Properties predicted by machine learning for real and hypothetical materials (not first-principles results):

Calculations on SbVGeC [P3̄m1, No. 164] with ML-DFT-r2SCAN yield a ΔEf of -0.08 eV/atom. With ML-DFT-r2SCAN, we obtain for Al2NbB4 [Immm] a ΔEf of -0.38 eV/atom. Calculations on Y₂Zn₅Ge₃ [Ibam, No. 72] with ML-DFT-r2SCAN yield a ΔEf of -0.42 eV/atom. Calculations on KNaIr₄Zn₂Si₄ [Pm, No. 6] with ML-r²SCAN+rVV10 yield a ΔEf of -0.49 eV/atom. Calculations on Co₂FeOsO₆ [R3, No. 146] with ML-DFT-r2SCAN yield a ΔEf of -1.28 eV/atom. With ML-DFT-r2SCAN, we obtain for La₂Pt₂Zn [P4/mbm, No. 127] a ΔEf of -1.02 eV/atom. Calculations on TaNbZn₂As₂O₁₂ [P1̄, No. 2] with ML-DFT-r2SCAN yield a ΔEf of -2.05 eV/atom. Calculations on Ta₂Be₃AlV₂Co₄ [P1̄, No. 2] with ML-DFT-r2SCAN yield a ΔEf of -0.23 eV/atom.